Estimated by a model fitted to DFT

We ran estimated r2SCAN+rVV10 on Cmcm BaPdS2(110) on P-3m1 CaMg2As2(10-11) and found that its work of separation W_sep is 0.62 J m⁻².
We ran estimated r2SCAN+rVV10 on Pm-3m YAg(111) on Fm-3m LaMg3(111) and found that its work of separation W_sep is 2.38 J m⁻².
When Bi(0001) on MoC(10−11) (tungsten carbide structure) is calculated with estimated r2SCAN+rVV10 (remark: this method has passed no lab check, and failed one on pairs that react), the work of separation W_sep is 1.35 J m⁻².
We ran estimated r2SCAN+rVV10 on hexagonal V2AlC(0001) on a rhombohedral YOF(0001) substrate (remark: this method failed a lab check: work of separation) and found that its work of separation W_sep is 0.78 J m⁻².
When I4/mmm NbPd3(112) on Fm-3m Co(111) is calculated with estimated r2SCAN+rVV10, the work of separation W_sep is 3.95 J m⁻².
We ran estimated r2SCAN+rVV10 on antifluorite Rh2P(111) on a cubic Ni3Ge(110) substrate and found that its work of separation W_sep is 4.19 J m⁻².
When Fddd TiGe2(111) on I4/mcm Co2B(101) is calculated with estimated r2SCAN+rVV10, the work of separation W_sep is 3.51 J m⁻².
We ran estimated r2SCAN+rVV10 on monoclinic CuAl(11-2) on a hexagonal FeSn(20-21) substrate and found that its work of separation W_sep is 2.29 J m⁻².
We ran estimated r2SCAN+rVV10 on Chevrel-phase Mo3Te4(01-12) on a tetragonal La2O2Te(101) substrate (remark: this method failed a lab check: work of separation) and found that its work of separation W_sep is 0.46 J m⁻².
When orthorhombic ScSi(010) on a cubic Fe4N(100) substrate is calculated with estimated r2SCAN+rVV10, the work of separation W_sep is 3.65 J m⁻².
When P42/mnm TaO2(100) on Pm-3m Ti3InN(111) is calculated with estimated r2SCAN+rVV10, the work of separation W_sep is 2.94 J m⁻².
We ran estimated r2SCAN+rVV10 on cubic CaO(100) on a cubic Rb2O(100) substrate and found that its work of separation W_sep is 0.25 J m⁻².